Machine-learning estimates for possibly hypothetical materials (not first-principles results):

When Si0.65Ta0.35OxNy glass (N/(N+O) = 0.12) is calculated with ML-r²SCAN (remark: a learned potential made the glass), the estimated gap with tail states is 2.94 eV.
When amorphous As48Ga15Se25Te12 is calculated with ML-r²SCAN+D3 (remark: a learned potential made the glass), the estimated gap without tail states is 1.35 eV.
We ran ML-r²SCAN on Si0.49Mg0.23Sc0.23Ti0.05O1.655 glass (remark: a learned potential made the glass) and found that its estimated gap with tail states is 3.62 eV.
When amorphous Sb31Te69 is calculated with ML-r²SCAN+D3 (remark: a learned potential made the glass), the estimated gap without tail states is 0.87 eV.